Estimated by a model fitted to DFT

GeO2 [P42/mnm], B migration by the interstitial mechanism, rutile, charge +1 by ML-r2SCAN => long-range migration barrier 1.36 eV
hexagonal La2O3 [P-3m1], Na on La's site next to interstitial Li by ML-predicted HSE06 => binding energy with pair and constituents neutral 4.37 eV
bulk 2H-MoS2, Ni_i defect in the first coordination shell of H at an interstitial site by ML-predicted HSE06 (remark: shallow levels aren't counted) => 0/-1 level relative to the VBM 1.23 eV
baddeleyite (ZrO2), Se-on-O substitution paired with Al substituting for Zr at nearest-neighbour distance by ML-predicted HSE06 => binding energy (positive if they attract) (Al_Zr(-1) + Se_O(0) → Al_Zr–Se_O(-1)) 1.18 eV
4H-SiC [P63mc], Mn interstitial beside S at a C site by surrogate HSE06 => binding energy of the pair in charge state +1 0.87 eV
rhombohedral LiTaO3, interstitial As atoms [+1] by surrogate r2SCAN => migration barrier 0.98 eV
InGaZnO4 [P2/m], Na substituting for In as a nearest neighbour of Mg on the Zn sublattice, an ordered alloy by estimated HSE06 => binding energy (positive if they attract) (Mg_Zn(0) + Na_In(-1) → Mg_Zn–Na_In(-1)) 0.02 eV
zinc-blende AlAs [F-43m], Cd on Al's site next to O on As's site by surrogate HSE06 => binding energy (positive if they attract) (Cd_Al(-1) + O_As(-1) → Cd_Al–O_As(-2)) 0.26 eV
litharge-type SnO, +4 state of Ta(i) by ML-predicted HSE06 => kinetic barrier to long-range diffusion 1.28 eV
zinc-blende GaAs [F-43m], interstitial Cr next to interstitial vanadium (V, which isn't a vacancy) by ML-predicted HSE => binding energy E_b (Cr_{i} (q = 0) + vanadium_{i} (q = +1) ⇌ (Cr_{i}-vanadium_{i}) (q = +1), positive means attraction) 0.8 eV
zinc-blende ZnS, S-site F with an adjacent S vacancy in the +3 charge state by surrogate HSE06 => kinetic barrier to long-range diffusion 1.73 eV
θ-Al2O3 [C2/m], Te_O-V_Al pair by surrogate HSE06 => neutral complex dissociation energy 6.37 eV
monoclinic Ga2O3, P on O's site next to interstitial C by ML-estimated HSE06 (remark: shallow levels aren't counted) => transition level above valence band (0/-1) 3.7 eV
MgO [Fm-3m], N in place of one O atom beside a Hf_Mg substitution by estimated HSE06 (remark: shallow levels aren't counted) => transition level above valence band (+1/0) 5.98 eV
cubic ZnSe, nearest-neighbor pair of aluminum on the zinc site and silver at a zinc site by surrogate HSE06 => binding energy (positive if they attract) (Ag_Zn(-1) + Al_Zn(+1) → Ag_Zn–Al_Zn(0)) 0.46 eV
m-HfO2, complex of iron on the hafnium site and a missing oxygen atom by ML-HSE06 (remark: shallow levels aren't counted) => thermodynamic +1/0 level above the valence band 2.51 eV
silicon, Si interstitial beside Ag on the Si site by ML-estimated HSE06 => equilibrium binding energy at the conduction band's bottom 2.77 eV
bixbyite In2O3, single In interstitial directly beside a single Zr atom replacing In by ML-HSE06 => binding energy (positive if they attract) (Zr_In(+1) + In_i(+1) → Zr_In–In_i(+2)) -0.18 eV
low quartz (SiO2), complex of Hf in place of one Si atom and Sr at a Si site by ML-HSE06 (remark: shallow levels aren't counted) => thermodynamic +2/+1 level above the valence band 0.54 eV
diamond (C), interstitial K atom with the H interstitial as its nearest neighbour by estimated HSE06 => neutral complex dissociation energy 3.41 eV
zinc-blende SiGe [F-43m], vanadium (V, which isn't a vacancy) on Si's site next to interstitial O, an ordered alloy by ML-HSE => complex binding energy (vanadium_Si (q = +1) + O_i (q = 0) → (vanadium_Si–O_i) (q = +1), positive = bound) 0.49 eV
ZrSiO4 [I41/amd], Cl on O's site next to Mg on Zr's site by estimated HSE06 (remark: shallow levels aren't counted) => ε(+3/+1) referenced to the valence band edge 0.23 eV
wurtzite GaN, nearest-neighbor pair of an oxygen interstitial and substitutional oxygen on the nitrogen sublattice by ML-predicted HSE06 => pair binding energy at total charge -1 2.2 eV
aluminium nitride, pair made of a vanadium interstitial defect and a substitutional molybdenum impurity at the aluminum site by ML-HSE06 => binding energy of the complex for Mo_Al⁰ + vanadiumᵢ⁺¹ → (Mo_Al–vanadiumᵢ)⁺¹ (positive if bound) 1.29 eV